{"compound": "Bi2SeS2", "space_group": "No. 12", "system": "sulfur interstitial migration, path: the easiest", "method": "ML-r2SCAN on a learned potential's paths", "migration barrier Em [eV]": 0.56}
{"compound": "Sc4Pt2AgGa", "space_group": "R-3m", "method": "ML-r²SCAN", "plasma energy ħω_p [eV]": 4.28}
{"compound": "Ag2Ga2Te3Se", "space_group": "No. 5", "system": "magnesium substitutional on gallium (Mg_Ga), at the allowed chemical potentials that minimize its formation energy", "method": "ML-r2SCAN+rVV10 with HSE06 band edges", "remark": "further charges may be stable", "defect formation enthalpy with the Fermi energy at midgap [eV]": 0.49}
{"compound": "monolayer Sb2Te3 contacted by Co(0001)", "method": "ML-r2SCAN+rVV10 with HSE06 band edges", "remark": "this method failed a lab check", "Schottky barrier Φn [eV]": -0.35}